Estimates, from a fitted model

Columns: ML-estimated band gap [eV]; ML-estimated enthalpy of formation from the elements [eV atom⁻¹]; ML-estimated Debye temperature θ_D [kelvin]; ML-estimated average volume per atom [Å³ per atom]; ML-estimated thermal conductivity [W/mK]
KSi3P3 is 2.02, -0.44, 350, 23, 6.0
Ba3MgSi2O8 (space group No. 14) is 6.73, -3.36, 410, 14.2, 2.32
CaZrO0.49S2.51 is 2.41, -2.30, 360, 20, 1.83
Ag2GePbSe4 (space group No. 121) is 1.13, -0.31, 150, 25, 0.344
Rb3Cd2Cl7 is 4.88, -1.84, 190, 29, 0.93
Sr3ScB9O18 is 6.16, -2.99, 490, 11.0, 3.25
Bi3Se4F is 0.54, -0.64, 170, 26, 0.67
Ba7Ti2In2Cl2O13 is 3.48, -2.95, 310, 17.8, 1.28
Li9PSe3 is 2.92, -1.24, 440, 16.6, 2.97
Ca6FeN4.85O0.15 is 1.09, -1.04, 430, 17.0, 4.40
Nb2O6Pt is 1.96, -2.27, 430, 11.7, 5.5
Li0.1Te2Tl0.9Ga is 1.00, -0.44, 140, 30, 0.55
Nb0.5Ta0.5BO4 is 4.48, -2.92, 720, 8.9, 13.6
RbNi2B3O7 is 3.60, -2.19, 460, 11.7, 4.32
NaZnPS4 is 3.39, -0.82, 260, 23, 1.65
In0.85Li0.15Se is 1.39, -0.68, 190, 26, 1.16
CuGa0.84In0.16Te2 is 1.24, -0.35, 220, 27, 4.02
LiAg3ZrS4 is 2.27, -0.89, 200, 22, 0.67
Cu3NiSe4Sr is 0.69, -0.65, 220, 20, 1.17
EuCu1.99Tl0.01SiS4 is 2.45, -1.12, 300, 19.9, 1.26
Lu0.2Bi0.8ClO is 3.31, -1.75, 210, 18.3, 0.90
K2SrS2 is 3.59, -1.75, 260, 30, 3.07
CsLaSi0.3Ge0.7S4 is 3.61, -1.59, 200, 28, 0.86
Li2Cd2.8Cu0.2Se4O12 is 3.83, -1.30, 290, 14.3, 1.92